formula, symmetry, case, method, constant-volume volumetric heat capacity ρc_v [MJ/(m³ K)]
HfO6TeZn, No. 149, 300 K, ML-r2SCAN, 2.62
GeMgMn2O6, No. 15, 300 K, ML-r2SCAN+U, 2.79